Estimates for ideal, clean interfaces

crystal  method  remark  result
rutile-type IrO2(110) on top of cubic MnS(100)  ML-predicted r2SCAN+rVV10  this method failed a lab check: work of separation  interface separation energy 1.35 J/m^2
zircon TbVO4(110) on top of hexagonal GaN(10-10)  ML-predicted r2SCAN+rVV10  -  interface separation energy 1.08 J/m^2
TaN-terminated tungsten carbide-structured TaN(10−11)–Ru(0001) interface  ML-predicted r2SCAN+rVV10  this method has passed no lab check, and failed one on pairs that react  work of interfacial separation per unit area 4.13 J/m^2
cubic ZrC(100) on top of trigonal SrMg2Sb2(0001)  ML-predicted r2SCAN+rVV10  this method failed a lab check: work of separation  interface separation energy 0.99 J/m^2